To the reader: each result here is what a machine-learned model estimates the named functional would give, not a calculation or measurement. Some random noise has been added.

Modelling a S interstitial defect complexed with substitutional Ta on the Si site in zinc-blende SiGe (long-range-ordered alloy) with estimated HSE06 hybrid DFT, one finds that the complex binding energy (neutral pair from neutral constituents, energy cost of separating the pair) is about 2.5 eV.
[estimated r2SCAN meta-GGA] The segregation energy (best interface site versus semiconductor bulk, negative values favour pile-up) for PtIn2 on silicon(001) with the Mn interstitial at the interface (remark: an idealized interface) is about -1.7 eV.
Going by estimated HSE06 hybrid DFT, the binding energy (separated minus paired, all defects neutral) for 1L-WS2 containing As at a site normally held by S and substitutional Mn on the W site as nearest neighbours should be 1.41 eV.
If you need the Eb (positive means attraction) for neutral pair from neutral constituents for La on Ge's site next to Li on Ge's site in zinc-blende SiGe (F-43m, an ordered alloy), estimated HSE06 hybrid DFT gives 2.0 eV.
Applied to the iridium(111)/rock salt-structured potassium chloride (001) boundary decorated with 5.1 atoms/nm² of C (remark: not checked against measurements), estimated r2SCAN meta-GGA gives the relaxed interfacial work of separation as about 0.1 J/m².
What does estimated HSE06 hybrid DFT give for the binding energy E<sub>b</sub> (energy cost of separating the pair) for neutral defects of substitutional Ag on the Ga site adjacent to substitutional Co on the Ga site in zinc-blende GaAs? 0.4 eV.
We report the estimated r2SCAN meta-GGA relaxed separation energy per unit area for the rhodium(111)/rock salt-structured lithium fluoride (110) boundary decorated with 6.4 atoms of F per square nanometre (remark: not checked against measurements) as about 0.82 J/m².
The estimated r2SCAN meta-GGA data give the segregation energy (best interface site versus semiconductor bulk, negative values favour pile-up) for the Ru interstitial at the junction of PtIn2 and silicon(001) (remark: an idealized interface) as -1.66 eV.
In the case of the first-neighbour pair formed by an adsorbed Zn atom and one Al atom adsorbed on the sheet in 1L-WSe2, the binding energy (neutral pair relative to its separate neutral parts, positive if bound) from estimated HSE06 hybrid DFT is about 1.72 eV.
With the estimated r2SCAN meta-GGA functional, the impurity-modified work of separation for tantalum(110) on rhombohedral trifluoride-structured aluminum fluoride (10-10) with H impurities at 5.0e14 cm⁻² between them (remark: not checked against measurements) works out to 0.7 J/m².
Estimated HSE06 hybrid DFT binding energy (neutral pair from neutral constituents, positive means attraction) for the Zr-F pair (Zr_Ga–F_P) in 3C-gallium monophosphide: 1.54 eV.
